Surrogate-model predictions

{"formula": "AlB2-type YSi2(11-20) on Ga2Te5(100)", "xc": "ML-estimated r²SCAN+rVV10", "remark": "this method failed a lab check: work of separation", "work of separation per unit area [J/m^2]": 0.51}
{"formula": "P63/mmc ZrNi3(10-11) on P4/mmm CoPt(101)", "xc": "ML-estimated r²SCAN+rVV10", "work of separation per unit area [J/m^2]": 4.09}
{"formula": "Pd(001)/Ti-terminated Ti3AlC2(0001) interface", "xc": "ML-estimated r²SCAN+rVV10", "remark": "this method has passed no lab check, and failed one on pairs that react", "interface separation energy [J/m^2]": 5.76}
{"formula": "P63/mmc Os(10-10) on Pnnm OsP2(010)", "xc": "ML-estimated r²SCAN+rVV10", "remark": "this method failed a lab check: work of separation", "work of separation per unit area [J/m^2]": 3.83}
{"formula": "Pm-3m Ba3SnO(100) on Fm-3m SrO(100)", "xc": "ML-estimated r²SCAN+rVV10", "remark": "this method failed a lab check: work of separation", "work of separation per unit area [J/m^2]": 0.69}
{"formula": "Ti2AlN(0001) on NbPd3(001)", "xc": "ML-estimated r²SCAN+rVV10", "work of separation per unit area [J/m^2]": 5.12}
{"formula": "Fd-3m Fe3O4(100) on Fd-3m MgRh2O4(100)", "xc": "ML-estimated r²SCAN+rVV10", "remark": "this method failed a lab check: work of separation", "work of separation per unit area [J/m^2]": 3.78}
{"formula": "PbF2(110) on CrN(100)", "xc": "ML-estimated r²SCAN+rVV10", "work of separation per unit area [J/m^2]": 1.02}
{"formula": "Fm-3m LaMg3(100) on I4/mmm Sr4As2O(001)", "xc": "ML-estimated r²SCAN+rVV10", "remark": "this method failed a lab check: work of separation", "work of separation per unit area [J/m^2]": 0.87}
{"formula": "PtO2(010) on Sm2O2S(0001)", "xc": "ML-estimated r²SCAN+rVV10", "work of separation per unit area [J/m^2]": 2.04}
{"formula": "Fd-3m NdMg2(111) on P63mc GaN(0001)A", "xc": "ML-estimated r²SCAN+rVV10", "remark": "this method failed a lab check: work of separation", "work of separation per unit area [J/m^2]": 3.72}
{"formula": "Fm-3m PtIn2(110) on P42/m La2Pd2O5(100)", "xc": "ML-estimated r²SCAN+rVV10", "remark": "this method failed a lab check: work of separation", "work of separation per unit area [J/m^2]": 1.06}